Estimated by a model fitted to DFT

| compound | symmetry | system | theory | remark | result |
|---|---|---|---|---|---|
| 4H-carborundum | - | Pd_C-As_Si | ML-predicted DFT-HSE06 | shallow levels aren't counted | (0/1-) level relative to the valence band maximum 2.3 eV |
| ferroelectric orthorhombic hafnium dioxide | - | Sr_Hf-Re_Hf | ML-estimated DFT-HSE06 | shallow levels aren't counted | (3-/4-) level relative to the valence band maximum 5.27 eV |
| monoclinic ZrO2 | P21/c | La on Zr's site next to a vacancy of Zr | ML-DFT-HSE06 | - | association energy (energy cost of separating the pair) for neutral pair from neutral constituents 1.32 eV |